Machine-learning estimates, not calculations

formula	method	remark	interfacial work of separation [J/m²]
hexagonal InGaO3(0001)/hexagonal K3P(0001) interface	ML-r2SCAN+rVV10	-	1
trigonal Si3N4(10-10)/cubic LiBr(100) interface	ML-r2SCAN+rVV10	-	1
hexagonal TlInS2(0001)/cubic Si(111) interface	ML-r2SCAN+rVV10	-	0.8
orthorhombic V6Si5(110)/cubic Pd(100) interface	ML-r2SCAN+rVV10	-	4.6
hexagonal Re(10-11)/cubic Cu(100) interface	ML-r2SCAN+rVV10	-	4.2
tetragonal Hf2Si(211)/monoclinic Ni3Sn4(100) interface	ML-r2SCAN+rVV10	-	3.4
tetragonal Ti5Se4(100)/hexagonal Pd2Ge(10-10) interface	ML-r2SCAN+rVV10	-	1.3
zircon-type YPO4(100) covered by Zr(0001)	ML-r2SCAN+rVV10	this method failed a lab check: a work of adhesion's change between two substrates	1.5
R-3m CuAlO2(01-12) on Cmcm Sr2Ta2O7(010)	ML-r2SCAN+rVV10	-	0.9
hexagonal ScB2(0001)/trigonal SrSb2O6(11-20) interface	ML-r2SCAN+rVV10	this method failed a lab check: work of separation	5
Pm-3m YPd3(111) on Pm-3n Mo3Si(111)	ML-r2SCAN+rVV10	-	3.3
hexagonal Sr(10-10)/orthorhombic NiSi(001) interface	ML-r2SCAN+rVV10	-	2.1
Fe(110) on Y-ended YB2(0001) (aluminium diboride structure)	ML-r2SCAN+rVV10	this method has passed no lab check, and failed one on pairs that react	3.2
cubic TiN(100)/orthorhombic SiB3(100) interface	ML-r2SCAN+rVV10	this method failed a lab check: work of separation	2.8
Pm-3m MgAu(111) on Im-3m W(100)	ML-r2SCAN+rVV10	-	3.3
cubic ZrN(100)/tetragonal Zr9S2(001) interface	ML-r2SCAN+rVV10	-	2.6